NdV4Mg2 is characterized by an ML-estimated Debye characteristic temperature of 274 K.
The tabulated ML-estimated thermal conductivity of TbSeSb is 13 W/(m K).
Parameter used for praseodymium orthoniobate — ML-estimated bulk modulus: 132 GPa
OK so BrH5Ge3O2 has an ML-estimated volume per atom of 15.10 Å³.